Surrogate-model predictions

* R32 Ni3Se2(10-11) on I-4 Zr3Te(100): ML-predicted r2SCAN+rVV10 work of separation 2.43 J/m²
* InTe(100)/ZrSi₂(021): ML-predicted r2SCAN+rVV10 work of separation 0.86 J/m²
* RuAl(110) on top of Al-terminated AlB₂(0001) (aluminium diboride structure): ML-predicted r2SCAN+rVV10 (remark: this method has passed no lab check, and failed one on pairs that react) work of separation 4.27 J/m²
* Co(0001) on Hf-ended SrHfO3(101) (orthorhombic perovskite structure): ML-predicted r2SCAN+rVV10 (remark: this method failed a lab check: a work of adhesion's change between two substrates) work of separation 1.67 J/m²
* Ti₅Si₃(0001)/hexagonal Si₃N₄(0001): ML-predicted r2SCAN+rVV10 (remark: this method failed a lab check: work of separation) work of separation 3.78 J/m²
* Pm-3m Cu3Au(110) on P63/mmc Cr2AlC(0001): ML-predicted r2SCAN+rVV10 work of separation 3.7 J/m²
* YbIn(111)/YMg(100): ML-predicted r2SCAN+rVV10 work of separation 2.31 J/m²
* Nb₄N₅(100)/Mo(100): ML-predicted r2SCAN+rVV10 work of separation 3.78 J/m²